The numbers that follow are not calculations or measurements: all are machine-learned estimates of what the specified method would give. Some random noise has been added.

Next is an extra Cu atom between lattice sites in the first coordination shell of the vanadium-on-Si substitution in SiGe (F-43m), where estimated HSE06 puts the binding energy (neutral pair relative to its separate neutral parts, positive if bound) at about 0.9 eV.
System: a vacancy with two P on neighbouring lattice sites in Ge (Fd-3m) after capturing the Al interstitial; functional: estimated HSE06; interstitial detachment energy (cost of moving the added interstitial far from the cluster, all species neutral): 4.9 eV.
In this work, the pair binding energy (energy of the isolated neutral defects minus that of the neutral pair) for the Ni-on-Si substitution in the first coordination shell of vanadium at an interstitial site in Si (Fd-3m) at the estimated HSE06 level is 2.4 eV.
In the estimated HSE06 description of the Hf-on-Si substitution directly beside Pd on the Si sublattice in SiGe, ordered as zinc blende (the real alloy is random) (remark: all defects neutral), the binding energy is 0.8 eV.
For reference, the estimated HSE06 pair binding energy (neutral charge states, negative if unbound) for SiGe with an interstitial W atom sitting right next to Pt occupying one Si site is about 1.6 eV.
In estimated HSE06, the pair dissociation energy (energy needed to split the neutral pair into isolated neutral defects) associated with Si with a single Fe interstitial sitting right next to substitutional Ge on the Si site is 0.1 eV.
For a system consisting of substitutional La directly beside Pd on the Si sublattice in Si, the estimated HSE06 binding energy (drop in energy from two distant neutral defects to one neutral pair) is 2.55 eV.
Result for a monovacancy with four Se substituted in its first shell in Si after capturing a single Na interstitial (remark: all defects neutral), estimated HSE06 level, binding energy of the added interstitial: 2.2 eV.
Turning to the nearest-neighbour configuration of substitutional Ag on the Si site and Ge occupying one Si site in silicon, the estimated HSE06 binding energy (energy released when two neutral defects form a neutral pair) amounts to 0.30 eV.
With the estimated HSE06 functional, the pairing energy (isolated neutral defects minus neutral pair, positive if bound) for the first-neighbour pair formed by an extra Na atom between lattice sites and interstitial Zr in Ge works out to 1.05 eV.
Method: estimated HSE06; property: defect-pair binding energy; structure: silicon with vanadium on the Si sublattice sitting right next to a single Zr interstitial (remark: all defects neutral); value: 1.91 eV.
Estimated HSE06 puts the binding energy (cost of moving the two defects far apart, all species neutral) for Ru on the Si sublattice directly beside the Ga_Si substitutional defect in Si (Fd-3m) at about 0.5 eV.
